A fitted model's guesses for known or invented materials (not calculations).

ML-r2SCAN with HSE06 band edges run on YPt2 on β-Ga2O3(100) (remark: this method failed a lab check) finished: electron barrier height = 0.27 eV
ML-HSE06 + SOC run on AlP0.0625As0.9375/Al0.25Ga0.75As0.6875P0.3125 (substrate: GaAs(001)) (remark: this method failed a lab check) finished: CBM of Al0.25Ga0.75As0.6875P0.3125 relative to AlAs0.9375P0.0625 = 0.23 eV
ML-DD-RSH-CAM run on SiS2 (P21/c, no. 14), chlorine at the sulfur position (ClS) (remark: further charges may be stable) finished: (1+/0) level relative to the valence band maximum = 3.04 eV
ML-optB88-vdW run on Ti2MoSi2 (C2/m) finished: ΔHf = -0.67 eV per atom
ML-HSE06 + SOC run on Al0.125Ga0.875Sb/In0.25Ga0.75Sb on CdSe0.75Te0.25(110) (remark: this method failed a lab check) finished: CBM of In0.25Ga0.75Sb relative to Al0.125Ga0.875Sb = -0.11 eV
ML-r²SCAN run on ZnO-SiO2-La2O3 glass (37.2 mol% SiO2 and 9.3 mol% La2O3, balance ZnO) (remark: a learned potential made the glass) finished: estimated bandgap with tail states = 3.63 eV
ML-r²SCAN run on crystalline Ru3Zr on amorphous HfO2 (remark: a learned potential made the glass) finished: work per unit area to separate the interface without relaxation = 3.27 J/m^2
ML-r²SCAN run on non-crystalline Co49Hf31B20 (remark: a learned potential made the glass; the modulus is about 15% above a fully relaxed glass's) finished: Young's modulus = 156 GPa
ML-r2SCAN with HSE06 band edges run on ScGe/Si(001) Schottky contact, with interfacial B (remark: this method failed a lab check) finished: electron barrier height = 0.25 eV
ML-HSE06 run on Co2NiPd6 (C2/m, no. 12) finished: estimated band-gap energy = 0.00 eV
ML-r²SCAN run on Sc2TiGaC (P4/mmm), (001) surface finished: r²SCAN adsorption energy of O = -3.43 eV
ML-DD-RSH-CAM run on Cu2CdSnS4 (I-42m, no. 121), nitrogen at the sulfur position (NS) (remark: further charges may be stable) finished: (0/1-) level relative to the valence band maximum = 1.23 eV
ML-r²SCAN run on Y3Sc5Ti2Sb4As (P1, no. 1) finished: ΔHf = -0.98 eV per atom
ML-r2SCAN+rVV10 run on Hf0.52Ba0.48O0.71N0.54 glass (remark: a learned potential made the glass) finished: volumetric mass density = 7.17 g/cm^3
ML-r²SCAN run on ZnNi6Si4 (P-6m2, no. 187) finished: ΔHf = -0.44 eV per atom
ML-r2SCAN+U run on Ac2CuOsO8 (P-1) finished: conduction-band effective mass = 2.28 mₑ
ML-r²SCAN run on Pt3Si on an a-Al2O3 substrate, interfacial oxygen 4.5 nm⁻² (remark: a learned potential made the glass; this method failed a lab check) finished: effective work function (EWF) = 5.81 eV
ML-r2SCAN+rVV10 and HSE06 run on Ba3Sr3Sb2N2 (P-6m2) finished: total (electronic + ionic) dielectric constant = 27.4
ML-r²SCAN run on amorphous As68La32 oxide (remark: a learned potential made the glass) finished: formation energy per atom = -2.42 eV per atom
ML-r2SCAN+rVV10 run on Pm-3m MgPd(111) on Pm-3m PrCd(111) (remark: this method failed a lab check) finished: work of separation W_sep = 2.74 J/m^2
ML-r²SCAN run on MgMo3Bi4 (P-1), neutral Bi vacancy, Bi-rich finished: formation energy E_f = 1.44 eV
ML-GGA-PBEsol run on Pt3As (Pnma), (301) surface finished: work function φ = 5.24 eV
ML-r2SCAN+rVV10 with HSE06 band edges run on fcc Al(111)/rhombohedral CaCO3(0001) contact (remark: this method failed a lab check) finished: electron barrier height = 2.88 eV
an ML model of a learned potential run on amorphous Si55Sc45 oxynitride with 35% N finished: volumetric mass density = 3.19 g/cm^3